These calculated values have been blurred a little, so none is exact.

[approximate r²SCAN] The solute-vacancy binding energy (positive = attractive) for vacancy-mediated vanadium diffusion on the nickel sublattice in fcc nickel is about 0.0 eV.
Note that the approximate r²SCAN solute-vacancy binding energy (positive = attractive) for In migration by the vacancy mechanism in Ta (Im-3m, bcc, on Ta's site, paired with a vacancy of Ta) is 0.20 eV.
If approximate r²SCAN is used for vacancy-mediated silicon diffusion on the silver sublattice in fcc silver, the resulting solute-vacancy binding energy (positive = attractive) is 0.09 eV.
Approximate r²SCAN puts the solute-vacancy binding energy (positive = attractive) for vacancy-mediated germanium diffusion on the platinum sublattice in fcc platinum at 0.22 eV.
System: vacancy-mediated nickel diffusion on the rhodium sublattice in fcc rhodium; functional: approximate r²SCAN; solute-vacancy binding energy (positive = attractive): -0.01 eV.
[approximate r²SCAN] The solute-vacancy binding energy (positive = attractive) for vacancy-mediated gold diffusion on the platinum sublattice in fcc platinum is 0.01 eV.
With approximate r²SCAN, the solute-vacancy binding energy (positive = attractive) for vacancy-mediated silicon diffusion on the nickel sublattice in fcc nickel is 0.15 eV.
